Surrogate-model predictions for possibly hypothetical materials.

[ML-r2SCAN with HSE06 band edges] Cu₂Sb/c-BN(110) stack (remark: this method failed a lab check): Schottky barrier height for electrons = 2.5 eV
[ML-r2SCAN+rVV10] Al3 F12 Pr1 in P3₁21, No. 152 (remark: 4f levels left out): estimated band gap Eg = 7.6 eV
[ML-HSE06 + spin-orbit coupling] In₀.₆₈₇₅Ga₀.₃₁₂₅As₀.₅₆₂₅P₀.₄₃₇₅/Al₀.₅Ga₀.₅As₀.₈₁₂₅Sb₀.₁₈₇₅ heterojunction, (001) orientation, at the in-plane lattice constant of GaAs (remark: this method failed a lab check): electron barrier from the first layer into the second layer = 0.6 eV
[ML-r2SCAN+rVV10] Fr2 I6 K1 Sc1 in Fm3̄m, No. 225: mh = 1.4 m_e
[ML-DFT-r2SCAN] MoCoIr2 in Cmcm, Ir and Co on each other's sites, charge: 0: energy required to interchange two atoms on nearby lattice sites = 0.4 eV
[ML-r2SCAN+rVV10] CaSnO₃(011̄2) [R3̄]/CuGaS₂(101) [I4̄2d] interface (remark: this method failed a lab check): work of separation = 0.9 J/m^2
[ML-r2SCAN+rVV10] Br1 Cl1 Lu2 S2 in Pmm2, No. 25: CBM effective mass = 0.8 m_e
[ML-r2SCAN+rVV10] Fm-3m TbAs(100) on Fm-3m Na2O(111), fit 2 (remark: this method failed a lab check): work of separation = 0.5 J/m^2
[ML-r2SCAN with HSE06 band edges] Ga4 O8 Si1 in C2/m, No. 12, Cl_O center (remark: further charges may be stable): charge-state transition level (0/-1) referenced to the VBM = 4.0 eV
[ML-HSE06 + spin-orbit coupling] CdS₁₋ₓTeₓ (x = 0.25)/CdₓMg₁₋ₓSe (x = 0.1875) heterojunction, (110) orientation, at the in-plane lattice constant of Hg₀.₃₇₅Mg₀.₆₂₅S (remark: this method failed a lab check): hole barrier from the first layer into the second layer = 0.8 eV
[ML-DFT-r2SCAN] B2 Ca1 Ir2 in Fddd, No. 70, (101) surface: surface energy σ = 1.8 J/m^2
[ML-DFT-HSE06] Ba2 O2 S1 Sr1 in Pm, No. 6: high-frequency dielectric constant = 3.9